{"formula": "W₂TiGe₆", "sg": "C222, no. 21", "xc": "ML-r2SCAN meta-GGA", "energy of formation [eV per atom]": -0.04}
{"formula": "ZnSb₂", "sg": "Pna2₁, no. 33", "xc": "ML-r2SCANh", "static permittivity": 12.7}